formula  method  remark  n-SBH [eV]
1L-ZrSe₃/Bi(011̄2)  ML-r²SCAN+rVV10 with HSE06 band edges  this method failed a lab check  0.43
1L-BiOI/PdTe₂  ML-r²SCAN+rVV10 with HSE06 band edges  this method failed a lab check  -0.06
1L-Bi₂Se₃/RuAl(110)  ML-r²SCAN+rVV10 with HSE06 band edges  this method failed a lab check  -0.51
monolayer antimonene on TaN(110)  ML-r²SCAN+rVV10 with HSE06 band edges  this method failed a lab check  0.89
1L-MoS₂/Y(0001)  ML-r²SCAN+rVV10 with HSE06 band edges  this method failed a lab check  0.53
1L-arsenene/Pb(110)  ML-r²SCAN+rVV10 with HSE06 band edges  this method failed a lab check  0.57
1L-WSSe (Se side down)/Ir(100)  ML-r²SCAN+rVV10 with HSE06 band edges  this method failed a lab check  1.12
1L-PtS₂/Ni(111)  ML-r²SCAN+rVV10 with HSE06 band edges  this method failed a lab check  1.24
1L-GaS/Pb(100)  ML-r²SCAN+rVV10 with HSE06 band edges  this method failed a lab check  0.48
monolayer ZrS2 on Cr(110)  ML-r²SCAN+rVV10 with HSE06 band edges  this method failed a lab check  0.65
monolayer SnO on Al(111)  ML-r²SCAN+rVV10 with HSE06 band edges  this method failed a lab check  1.57
1L-ZrSe₂/RuO₂(110)  ML-r²SCAN+rVV10 with HSE06 band edges  this method failed a lab check  0.57